formula	space group	case	method	remark	result
Y3Ga5Mo8Au	C2/m	-	ML-DFT-r2SCAN	-	solar absorptance of an opaque sample 41.4 %
Fe3Cu3Ag2Pd2S20	Cm	-	ML-r2SCAN+rVV10	-	minimum unscreened plasma frequency 0.74 eV
Pd2VAl	P4/mmm	-	ML-DFT-r2SCAN	-	spectral reflectance R(λ) at 450 nm 53.6 %
AgAlO2	Pna21	Sr on Ag's site	ML-DFT-HSE06	further charges may be stable	charge-state transition level (+/0) under the CBM 0.05 eV
Cu2PdF8	P2_1/c	-	ML-DFT-r2SCAN	-	ionic dielectric constant ε_ion 2.44
KNaNiO2	Pmm2	300 K	ML-r2SCAN+U	-	median velocity of the phonons responsible for heat conduction 3.53 km/s
BaCaNiF7	P2_1/c	-	ML-r2SCAN+U+rVV10	-	μ0M 0.084 T
La2Fe2Si2S	C2/m	-	ML-DFT-r2SCAN	-	d ln M/d ln V 1.19